| Crystal | Space group | Case | Method | Remark | Result |
|---|---|---|---|---|---|
| a-Nb16.7Zr9.9Al2.8Ti1.6O69 | - | - | ML-r²SCAN+rVV10 | a learned potential made the glass | formation energy -3.14 eV/atom |
| BaF2(111)/TaON(100) | - | - | ML-r²SCAN+rVV10 | this method failed a lab check | work per unit area to separate the interface into two free surfaces 1.01 J/m2 |
| a-Si18.8Y8.5Nb8.2O51.6N12.9 | - | - | ML-r2SCAN | a learned potential made the glass | εs 12.0 |
| Zr (zirconium) | P63/mmc | dilute solid solution of vanadium | ML-r2SCAN | - | solution energy relative to the elemental solute 0.63 eV |
| BaAg2SiS4 | P42/nmc | neutral S vacancy, under sulfur-rich conditions | ML-r²SCAN+rVV10 | - | ΔEf 2.47 eV |
| Hg3BeS4 | P-43m | antisite Hg on the Be sublattice, under the most favorable growth conditions for the defect | ML-r²SCAN+rVV10 with HSE06 band edges | further charges may be stable | defect formation energy E^f for a mid-gap Fermi level 0.06 eV |
| Zn3Cd2Te5 | C2 | - | ML-r2SCAN | - | electronic part of the relative permittivity at the r²SCAN level 7.71 |
| NaLuF6 | R-3 | (110) surface | ML-r²SCAN+U | - | γ_surf 0.28 J/m2 |
| IrO2(110) contact on BeSe(100) | - | - | ML-r²SCAN+rVV10 with HSE06 band edges | this method failed a lab check | ΦBn 2.60 eV |
| Y2La3 | P-3m1 | - | ML-r²SCAN, quasi-harmonic to first order | - | average linear CTE at 300 K (r2SCAN) 11.0 ×10⁻⁶ K⁻¹ |
| SrWSe4 | I41/a | (001) surface | ML-BEEF-vdW, on RPBE's structures | - | N adsorption energy (BEEF-vdW) 1.68 eV |
| Ag with F in solid solution (600 K) | - | - | ML-r2SCAN | - | segregation free energy at grain boundaries (ΔF_seg) -0.61 eV |
| EuCe2Si2Se8 | Aea2 | - | ML-r2SCAN | - | heat of formation -1.51 eV/atom |
| single-layer PbI2 in contact with Pt3Sn(111) | - | - | ML-r²SCAN+rVV10 with HSE06 band edges | this method failed a lab check | ΦBn 0.56 eV |
| TiSi2(021) (Cmcm)/c-BN(100), fit 2 | - | - | ML-r²SCAN+rVV10 | this method failed a lab check | work per unit area to separate the interface into two free surfaces 2.88 J/m2 |
| Mo3Ga2Zr2Sr4O18 | P2221 | - | ML-r²SCAN+U | without LO-TO splitting | ω_max(Γ) 841 cm-1 |
| AlGa3Tc2 | Cm | - | ML-r2SCAN | - | bulk modulus K 169 GPa |
| SnSi2O6 | C2/c | (1 1 0) face, from the bulk band edges | ML-HSE06 | - | ionisation energy 8.47 eV |
| CrInO2S | Pnma | - | ML-HSE06+D3 | - | heat of formation -1.62 eV/atom |
| Ba3SrZr4O12 | I4/mmm | (103) surface, from the bulk band edges | ML-HSE06 | - | ionisation energy 5.95 eV |
| BaNaKO2 | P21/m | - | ML-r2SCAN | - | electronic part of the relative permittivity at the r²SCAN level 3.28 |
| amorphous Al79Zr21 oxynitride with 37% N | - | - | ML-r²SCAN+rVV10 | a learned potential made the glass | formation energy -2.55 eV/atom |
| Cu3In15Sb4 | Pm | - | ML-r2SCAN | - | predicted energy gap 0.00 eV |
| InCuI4 | I-4 | at T = 300 K | ML-r²SCAN+rVV10 | - | lattice thermal conductivity without isotope scattering 0.78 W/mK |